At the ML-r²SCAN with hybrid band edges level, amorphous HfMgO3 on SiGe (remark: a learned potential made the glass; this method failed a lab check) shows a conduction-band offset ΔE_c (HfMgO3 relative to SiGe) of 2.20 eV.

At the ML-r²SCAN+rVV10 level, a (11-22)-oriented surface of F in P6_3/mmc shows a surface energy σ of 0.38 J m-2.

According to ML-r²SCAN+rVV10, a neutral oxygen-site vacancy in AlO4N in I-4 (O-rich conditions) has an E_form of 1.82 eV.

At the ML-r²SCAN level, LuAl3O6 in Pbca shows a hole effective mass of 7.0 mₑ.

At the ML-r²SCAN level, glassy Hf-P-O-N (cation ratio Hf:P = 89:11, N/(N+O) = 0.4) (remark: a learned potential made the glass) shows an ε_s of 21.6.

At the ML-HSE06 + SOC level, the CdS0.0625Se0.3125Te0.625/CdTe interface on Zn0.4375Cd0.5625Te(110) (remark: this method failed a lab check) shows a conduction-band edge of CdTe above that of CdS0.0625Se0.3125Te0.625 of 0.43 eV.

According to ML-r²SCAN, a (1-10)-oriented surface of titanium ruthenium oxide Ti7RuO16 in P1 has a surface energy σ of 1.02 J m-2.

At the ML-r²SCAN level, the Fe impurity in Cu at T = 650 K shows a free energy of grain boundary segregation of -0.14 eV.

At the ML-r²SCAN level, ZrO2 covered by AlLa (remark: a learned potential made the glass; this method failed a lab check) shows an eWF of 3.57 eV.

According to ML-r²SCAN, a (001)-oriented surface of thallium sodium titanium telluride Tl2Na2TiTe4 in C2/m has a H adsorption energy (r2SCAN) of 0.74 eV.

According to ML-r²SCAN, a (112)-oriented surface of intermetallic HfZr2 in Cmcm has a work function of 3.49 eV.

At the ML-r²SCAN+rVV10 level, P63/mmc C(0001) on F-43m GeC(110) (remark: this method failed a lab check) shows a work of separation of 0.32 J m-2.

At the ML-r²SCAN+U level, MnZrY2O6 in R-3 (evaluated at temperature T = 300 K) shows a k_L (no isotope scattering) of 3.6 W m-1 K-1.

At the ML-r²SCAN level, the (11-1) surface of BiOCl in P21/c (from the bulk band edges) shows a valence band maximum below the vacuum level of 7.01 eV.

At the ML-HSE06 level, a (013)-oriented surface of Li2PbO6H6 in Amm2 (from the bulk band edges) shows a valence band maximum below the vacuum level of 7.28 eV.

At the ML-r²SCAN with HSE06 band edges level, Ti5Si3/ZnO(10-10) (remark: this method failed a lab check) shows a φ_Bn of -0.19 eV.